Estimates for ideal, clean interfaces

Nb₃Au (110) (Pm3̄n) grown on Al (110) (Fm3̄m) by surrogate r²SCAN+rVV10 -> interfacial work of separation 3.9 J/m²
NbN (100) (Fm3̄m) grown on YAg (100) (Pm3̄m) by surrogate r²SCAN+rVV10 -> interfacial work of separation 2.87 J/m²
Cs (100) (Im3̄m) grown on Pt (100) (Fm3̄m) by surrogate r²SCAN+rVV10 -> interfacial work of separation 1.93 J/m²
Hf₃AlN (001) (Cmcm) grown on KAgO (101) (I4/mmm) by surrogate r²SCAN+rVV10 (remark: this method failed a lab check: work of separation) -> interfacial work of separation 1.9 J/m²
Ti₃Ge (110) (I4̄) grown on Li (100) (Im3̄m) by surrogate r²SCAN+rVV10 -> interfacial work of separation 1.77 J/m²
Co (111) (Fm3̄m) grown on CuBS₂ (110) (I4̄2d) by surrogate r²SCAN+rVV10 (remark: this method failed a lab check: work of separation) -> interfacial work of separation 1.76 J/m²
LaZn₅ (0001) (P6/mmm) grown on Ti₅Al₂C₃ (0001) (R3̄m) by surrogate r²SCAN+rVV10 -> interfacial work of separation 4.06 J/m²
CrB₄ (001) (Pnnm) grown on GeSe (100) (Pnma) by surrogate r²SCAN+rVV10 (remark: this method failed a lab check: work of separation) -> interfacial work of separation 1.47 J/m²